NaErAl2S6 (Fddd, #70), (011) surface | ML-r2SCAN (remark: 4f levels left out) | ionization energy: 5.6 eV
MgTiMoO6 (P312), (11-22) surface | ML-r2SCAN | ionization energy: 7.8 eV
GaSiS (R3, #146), (01-12) surface | ML-r²SCAN+rVV10 | ionization energy: 5.4 eV
MgZn2BeTe4 (Pc, #7), (210) surface | ML-r2SCAN | ionization energy: 5.6 eV
Ba3SnTe4 (Cmmm, #65), (021) surface | ML-r2SCAN | ionization energy: 4.4 eV
Mg2WO5 (C2/c, #15), (100) surface | ML-r2SCAN | ionization energy: 6.7 eV
Cd3Se2S (P63/mmc, #194), (30-32) surface | ML-r2SCAN | ionization energy: 5.9 eV
BaGa2ON2 (P3m1, #156), (11-20) surface | ML-r2SCAN | ionization energy: 3.7 eV